formula; symmetry; system; theory; remark; result
Yb4OBr6; P63mc; -; ML-DFT (r2SCAN); -; bulk elastic modulus 36.0 GPa
CuHgF8 (copper mercury fluoride); Fmmm, orthorhombic; -; ML-DFT (r2SCAN); without LO-TO splitting; highest phonon wavenumber at q = 0 (without LO–TO splitting) 722 1/cm
CsCoCrO6 (cesium cobalt chromium oxide); C2/m, monoclinic; -; ML-r2SCAN+U; -; CBM effective mass 17.2 m0
KAs (potassium arsenide); P2_12_12_1, orthorhombic; -; ML-r2SCAN+rVV10; -; predicted band gap 1.00 eV
Cs2Rb2Sn3Ge3 (cesium rubidium tin germanide); P2_1, monoclinic; (100) face; ML-DFT (r2SCAN); -; ionisation energy 2.39 eV
FeCu7; Fm-3m; -; ML-DFT (PBEsol); -; ρ(300 K) 6.9 μΩ-cm
amorphous Ge17Te58Sb25; -; -; ML-r2SCAN+rVV10; a learned potential made the glass; modulus of elasticity 22.1 GPa
HfTaMnO6 (hafnium tantalum manganese oxide); P4_2nm, tetragonal; 300 K; ML-r2SCAN+U; -; lattice thermal conductivity without isotope scattering 6.9 W m⁻¹ K⁻¹
Zr3Ru2Zn3 intermetallic; P-62m, hexagonal; -; ML-DFT (r2SCAN); -; bulk elastic modulus 130 GPa
Li2ZnSiO4(010) surface; Pc, monoclinic; -; ML-r2SCAN+rVV10; -; ionisation energy 6.32 eV
Tb2Ir3Ni intermetallic; P6_3/mmc, hexagonal; -; ML-DFT (r2SCAN); -; shear modulus of elasticity 75 GPa
Ag2Al2TeO3; C2; Te vacancy, in the growth that favours it most; ML-r2SCAN+rVV10 with HSE06 band edges; further charges may be stable; ΔHf (EF = E_VBM + Eg/2) 2.51 eV
Ca3Pt4Si2; P-62m; -; ML-DFT (PBEsol); -; ρ(300 K) 30.7 μΩ-cm
melt-quenched amorphous Te38Se27Sb22Ga13; -; -; ML-hybrid DFT (HSE06); a learned potential made the glass; predicted bandgap without tail states 1.50 eV
B4O3N2; Cm, monoclinic; -; ML-r2SCAN+rVV10; -; predicted band gap 5.27 eV
Ni (001) in contact with FeB-type TiB (210); -; -; ML-r2SCAN+rVV10; this method failed a lab check; W_sep 4.81 J/m²
YMn3Si2 (yttrium manganese silicide); C2/m, monoclinic; (111) face; ML-DFT (r2SCAN); -; workfunction 3.69 eV
C18H14O; P21; -; ML-r2SCAN+rVV10; -; predicted band gap 2.65 eV
a-Co74Hf16P10; -; -; ML-DFT (r2SCAN); a learned potential made the glass; energy of formation -0.16 eV/atom
Ca2Gd2O5 (calcium gadolinium oxide); Pbam, orthorhombic; (100) face, from the bulk band edges; ML-DFT (r2SCAN); -; ionisation energy 4.63 eV
BaMg5Zn2; Immm; (103) surface; ML-DFT (r2SCAN); -; workfunction 3.37 eV
ferroelectric orthorhombic HfO2; -; fluorine in an interstitial position (F_i); an ML model of the study of a defect (r2SCAN, against HSE06's band edges); further charges may be stable; ΔHf of the defect at EF = E_VBM + Eg/2 in its most favorable growth limit 0.84 eV
IrW3C4 (iridium tungsten carbide); R-3m, rhombohedral; (10-14) face; ML-DFT (r2SCAN); -; workfunction 4.77 eV
Rb2SeBr2Cl4; I4/mmm, tetragonal; -; ML-r2SCAN+rVV10; -; hole effective mass 1.46 m0
TiCr2/GaP (100) stack; -; -; ML-r2SCAN with HSE06 band edges; this method failed a lab check; n-type Schottky barrier height 1.10 eV
Ba4Ga3Pd2Au3; P2/m; -; ML-DFT (r2SCAN); -; bulk elastic modulus 44.8 GPa
NbOF3; Cmcm, orthorhombic; cobalt substitutional on niobium (Co_Nb), in the growth regime where the defect forms most readily; ML-r2SCAN+rVV10 with HSE06 band edges; further charges may be stable; ΔHf (EF = E_VBM + Eg/2) 2.58 eV
Sc5Si3/Si (110) stack, with interfacial Au; -; -; ML-r2SCAN with HSE06 band edges; this method failed a lab check; n-type Schottky barrier height 0.29 eV
Rh (111) contact to single-layer WSSe (Se side down); -; -; ML-r2SCAN+rVV10; -; unrelaxed work of separation W_sep 1.23 J/m²
melt-quenched amorphous Se40Ge25Sb21Si14; -; -; ML-r2SCAN+D3; a learned potential made the glass; predicted bandgap without tail states 1.31 eV
amorphous Ga62Ta38 oxynitride with 39% N; -; -; ML-DFT (r2SCAN); a learned potential made the glass; predicted band gap (tail states included) 2.64 eV
amorphous Si68Ti32 oxide; -; -; ML-r2SCAN+rVV10; a learned potential made the glass; energy of formation -3.04 eV/atom